Please note that all values here are machine-learned estimates of the indicated method's results, not actual calculations or measurements. Some random noise has been added.

With exchange and correlation described by ML-predicted r2SCAN, the segregation energy per atom (most stable interface position minus a position inside the semiconductor) for Bi occupying one Si site located at the Si(001)/YPd3 boundary (remark: an idealized interface) is -1.13 eV.
ML-predicted r2SCAN predicts the interface segregation energy for an extra C atom between lattice sites at the interface of SiGe(001) with an overlayer of amorphous La0.6Sc0.4O1.5 (remark: an idealized interface; a learned potential made the glass) to be about -2.8 eV.
For the interfacial segregation energy (energy at the preferred interface site, taking the semiconductor interior as zero) for the ZrOs/Si(001) interface with the W_i defect (remark: an idealized interface), the ML-predicted r2SCAN value is -2.1 eV.
For interstitial Co at the interface between Mg2La and Si(111) (remark: an idealized interface), the segregation energy per dopant atom at the ML-predicted r2SCAN level of theory is -2.14 eV.
Applied to the F interstitial at the plane of contact between TaNi2 (relaxed from COD 1522278) and Si(111) (remark: an idealized interface), ML-predicted r2SCAN gives the interfacial segregation energy as -1.06 eV.
